Machine-learning estimates for materials that may not exist (not first-principles results)

LiAlO2(100) (γ-LiAlO2 type) covered by K(110) by ML-r2SCAN+rVV10 (remark: this method failed a lab check) -> reversible work per unit area to separate the interface into two free surfaces 0.20 J/m^2
amorphous Sc0.7Al0.3O1.5 on 4H-SiC by ML-r2SCAN with hybrid band edges (remark: a learned potential made the glass; this method failed a lab check) -> conduction band offset (insulator relative to the semiconductor) 0.89 eV
amorphous germanium-arsenic-sulfur (22 at.% Ge, 28 at.% As and 50 at.% S) by ML-r2SCAN+D3 (remark: a learned potential made the glass) -> formation energy -0.14 eV/atom
tetragonal CoF2(100) with an orthorhombic Cu3Ge(001) overlayer, coincidence cell 2 by ML-r2SCAN+rVV10 (remark: this method failed a lab check) -> work per unit area to separate the interface into two free surfaces 0.62 J/m^2
cubic NiB24Pt in Fm-3m by ML-r2SCAN, quasi-harmonic to first order -> r2SCAN-calculated average linear thermal expansivity at T = 300 K 4.7 ×10⁻⁶ K⁻¹
YErTeSeS2 in P21, (001) surface, from the bulk band edges by ML-HSE06 (remark: 4f levels left out) -> ionization potential 5.96 eV
Cu2MgSiTe3Se in Cm, (31-1) surface by an ML model of the study of adsorption in HSE06 (starting from r2SCAN+rVV10's structures) -> oxygen adsorption energy calculated with the HSE06 hybrid functional 0.22 eV
Pd3InAs in P-6m2, (11-21) surface by ML-r2SCAN+rVV10 -> surface energy σ 1.30 J/m^2